Ca3Au3Ir (space group C2/m)
functional: ML-r2SCAN
Drude plasma frequency: 2.85 eV